All values below are estimates from a machine-learned model of what the named method would give, not calculations or measurements. Some random noise has been added.

The interface segregation energy (referenced to the dopant inside the semiconductor, negative if the best interface site attracts it) that ML-r2SCAN meta-GGA assigns to the Ti$_{3}$Rh$_{5}$/Si(111) interface with one Hf atom in an interstitial position (remark: an idealized interface) is -4.0 eV.
The segregation energy (negative when the best interface site is more stable than a site inside the semiconductor) obtained with ML-r2SCAN meta-GGA for Bi on a host lattice site sitting between the Ti$_{3}$Au film and the Ge(110) surface (remark: an idealized interface) is -1.3 eV.
This section concerns the Ni_i defect in the interfacial region of TiOs (relaxed from COD 1537945)/Si(111) (remark: an idealized interface), whose segregation energy (best interface site versus semiconductor bulk, negative values favour pile-up) in ML-r2SCAN meta-GGA is -2.00 eV.
ML-r2SCAN meta-GGA predicts the segregation energy per atom (most stable interface position minus a position inside the semiconductor) for the vanadium interstitial at the interface that SiGe(110) forms with TaB$_{2}$ (AlB2 type) (remark: an idealized interface) to be -2.5 eV.
Density functional theory with ML-r2SCAN meta-GGA puts the interfacial segregation energy (energy at the preferred interface site, taking the semiconductor interior as zero) for the N_i defect at the interface of Si(110) with an overlayer of Zr$_{5}$Ge$_{3}$ (Mn5Si3 type) (remark: an idealized interface) at -1.7 eV.
For reference, the ML-r2SCAN meta-GGA minimum segregation energy (interface minus semiconductor interior, at the most favourable site) for Zn substituting for Si located at the SiGe(001)/Tl boundary (remark: an idealized interface) is -0.7 eV.
The interfacial dopant segregation energy for substitutional Sb at the interface between NbNi$_{3}$ and Si(001) (remark: an idealized interface), according to ML-r2SCAN meta-GGA, is -0.9 eV.
When a single As atom replacing Si located at the Si(001)/a-Al$_{2}$Mg$_{2}$O$_{5}$ boundary (remark: an idealized interface; a learned potential made the glass) is treated with ML-r2SCAN meta-GGA, the solute segregation energy (energy with the dopant at its preferred interface site less that with it in the semiconductor) is about -0.5 eV.
As for N at an interstitial site at the junction of Mo$_{3}$Ge and SiGe(110) (remark: an idealized interface), the best-site segregation energy (interface minus semiconductor interior) with ML-r2SCAN meta-GGA comes out at -1.49 eV.
